Rb9Ag2PdPt3 (space group #164)
functional: ML-r²SCAN
formation energy: 0.0 eV per atom

Ge18H12N2O2Pt (space group #2)
functional: ML-r²SCAN+rVV10
formation energy: -0.2 eV per atom

Cs2RbUBr6 (space group #59)
functional: ML-r²SCAN+U
formation energy: -2.0 eV per atom

BaMgTe2 (space group #166)
functional: ML-HSE06+D3
formation energy: -1.4 eV per atom

LaSr2In3 (space group #123)
functional: ML-r²SCAN
formation energy: -0.6 eV per atom

TcNiSi2 (space group #11)
functional: ML-r²SCAN
formation energy: -0.5 eV per atom

Ti5Cu8Ga3 (space group #123)
functional: ML-r²SCAN
formation energy: -0.2 eV per atom

CsLi4Ag3Br4F4 (space group #2)
functional: ML-r²SCAN+rVV10
formation energy: -1.9 eV per atom